Neural-network predictions for known or invented materials (not simulated directly)

Tm$_{0.9}$Be$_{0.1}$O$_{1.45}$ on a GaN substrate by ML-r2SCAN with hybrid band edges (remark: a learned potential made the glass; this method failed a lab check; 4f levels left out) => CBO (Tm$_{0.9}$Be$_{0.1}$O$_{1.45}$ minus GaN) 1.47 eV
YErO$_{3}$ on a Ga$_{2}$AsSb substrate by ML-r2SCAN with hybrid band edges (remark: a learned potential made the glass; this method failed a lab check; 4f levels left out) => CBO (YErO$_{3}$ minus Ga$_{2}$AsSb) 2.25 eV
amorphous Sc0.7Zr0.3O1.65 on 4H-SiC by ML-r2SCAN with hybrid band edges (remark: a learned potential made the glass; this method failed a lab check) => CBO (Sc$_{0.7}$Zr$_{0.3}$O$_{1.65}$ minus 4H-SiC) 0.48 eV
Ga$_{2}$Ba$_{2}$O$_{5}$ on a Ge substrate by ML-r2SCAN with hybrid band edges (remark: a learned potential made the glass; this method failed a lab check) => CBO (Ga$_{2}$Ba$_{2}$O$_{5}$ minus Ge) 1.82 eV
GaSb with an amorphous TaTbO4 overlayer by ML-r2SCAN with hybrid band edges (remark: a learned potential made the glass; this method failed a lab check; 4f levels left out) => CBO (TaTbO$_{4}$ minus GaSb) 1.90 eV
amorphous Mg2Sc2O5 on 4H-SiC by ML-r2SCAN with hybrid band edges (remark: a learned potential made the glass; this method failed a lab check) => CBO (Mg$_{2}$Sc$_{2}$O$_{5}$ minus 4H-SiC) 0.46 eV
amorphous Ge0.8Ga0.2O1.9 on GaN by ML-r2SCAN with hybrid band edges (remark: a learned potential made the glass; this method failed a lab check) => CBO (Ge$_{0.8}$Ga$_{0.2}$O$_{1.9}$ minus GaN) 0.88 eV
La$_{0.9}$Ta$_{0.1}$O$_{1.6}$ on an InSb substrate by ML-r2SCAN with hybrid band edges (remark: a learned potential made the glass; this method failed a lab check) => CBO (La$_{0.9}$Ta$_{0.1}$O$_{1.6}$ minus InSb) 3.29 eV
Hf$_{0.7}$Al$_{0.3}$O$_{1.35}$N$_{0.34}$ on a 4H-SiC substrate by ML-r2SCAN with hybrid band edges (remark: a learned potential made the glass; this method failed a lab check) => CBO (Hf$_{0.7}$Al$_{0.3}$O$_{1.35}$N$_{0.34}$ minus 4H-SiC) 0.53 eV
B$_{0.9}$Mg$_{0.1}$O$_{1.45}$ on a Si substrate by ML-r2SCAN with hybrid band edges (remark: a learned potential made the glass; this method failed a lab check) => CBO (B$_{0.9}$Mg$_{0.1}$O$_{1.45}$ minus Si) 3.42 eV
amorphous Al0.6B0.4O1.5 on Si by ML-r2SCAN with hybrid band edges, after melting in r2SCAN (remark: this method failed a lab check) => CBO (Al$_{0.6}$B$_{0.4}$O$_{1.5}$ minus Si) 2.17 eV
Ba$_{0.5}$Nb$_{0.5}$O$_{1.27}$N$_{0.32}$ on a GaN substrate by ML-r2SCAN with hybrid band edges (remark: a learned potential made the glass; this method failed a lab check) => CBO (Ba$_{0.5}$Nb$_{0.5}$O$_{1.27}$N$_{0.32}$ minus GaN) 1.38 eV
Sm$_{0.9}$Al$_{0.1}$O$_{1.09}$Br$_{0.27}$ on a 3C-SiC substrate by ML-r2SCAN with hybrid band edges (remark: a learned potential made the glass; this method failed a lab check; 4f levels left out) => CBO (Sm$_{0.9}$Al$_{0.1}$O$_{1.09}$Br$_{0.27}$ minus 3C-SiC) 2.37 eV
Mg$_{0.9}$La$_{0.1}$O$_{0.64}$N$_{0.27}$ on a Ge substrate by ML-r2SCAN with hybrid band edges (remark: a learned potential made the glass; this method failed a lab check) => CBO (Mg$_{0.9}$La$_{0.1}$O$_{0.64}$N$_{0.27}$ minus Ge) 1.29 eV
Al$_{0.5}$Ge$_{0.5}$N$_{1.17}$ on a ML WSe$_{2}$ substrate by ML-r2SCAN with hybrid band edges (remark: a learned potential made the glass; this method failed a lab check) => CBO (Al$_{0.5}$Ge$_{0.5}$N$_{1.17}$ minus WSe$_{2}$) 0.35 eV
Hf$_{0.9}$In$_{0.1}$O$_{1.95}$ on a Ga$_{2}$AsP substrate by ML-r2SCAN with hybrid band edges (remark: a learned potential made the glass; this method failed a lab check) => CBO (Hf$_{0.9}$In$_{0.1}$O$_{1.95}$ minus Ga$_{2}$AsP) 1.22 eV
B$_{0.6}$Hf$_{0.4}$O$_{1.7}$ on a GaAs substrate by ML-r2SCAN with hybrid band edges (remark: a learned potential made the glass; this method failed a lab check) => CBO (B$_{0.6}$Hf$_{0.4}$O$_{1.7}$ minus GaAs) 2.91 eV
Ti$_{0.9}$Mg$_{0.1}$O$_{1.9}$ on an InAlAs$_{2}$ substrate by ML-r2SCAN with hybrid band edges (remark: a learned potential made the glass; this method failed a lab check) => CBO (Ti$_{0.9}$Mg$_{0.1}$O$_{1.9}$ minus InAlAs$_{2}$) 0.46 eV
amorphous Mg0.5Si0.5O1.29N0.14 on Si by ML-r2SCAN with hybrid band edges (remark: a learned potential made the glass; this method failed a lab check) => CBO (Mg$_{0.5}$Si$_{0.5}$O$_{1.29}$N$_{0.14}$ minus Si) 2.02 eV
BO$_{1.29}$N$_{0.14}$ on an InP substrate by ML-r2SCAN with hybrid band edges (remark: a learned potential made the glass; this method failed a lab check) => CBO (B$_{1}$O$_{1.29}$N$_{0.14}$ minus InP) 4.86 eV
amorphous Ti0.8Be0.2O1.8 on monolayer WS2 by ML-r2SCAN with hybrid band edges (remark: a learned potential made the glass; this method failed a lab check) => CBO (Ti$_{0.8}$Be$_{0.2}$O$_{1.8}$ minus WS$_{2}$) 0.18 eV
Al$_{0.8}$Sc$_{0.2}$Se$_{1.5}$ on an AlGaAs$_{2}$ substrate by ML-r2SCAN with hybrid band edges (remark: a learned potential made the glass; this method failed a lab check) => CBO (Al$_{0.8}$Sc$_{0.2}$Se$_{1.5}$ minus AlGaAs$_{2}$) 1.02 eV
Si$_{0.6}$Mg$_{0.4}$O$_{1.6}$ on a 4H-SiC substrate by ML-r2SCAN with hybrid band edges (remark: a learned potential made the glass; this method failed a lab check) => CBO (Si$_{0.6}$Mg$_{0.4}$O$_{1.6}$ minus 4H-SiC) 2.07 eV
amorphous Al0.7Ga0.3O1.5 on monolayer MoS2 by ML-r2SCAN with hybrid band edges (remark: a learned potential made the glass; this method failed a lab check) => CBO (Al$_{0.7}$Ga$_{0.3}$O$_{1.5}$ minus MoS$_{2}$) 1.40 eV